Surrogate-model predictions for possibly hypothetical materials (not first-principles results).

Y7Ni2Te2 [Imm2, #44] by ML-r2SCAN => ħω_p 1.78 eV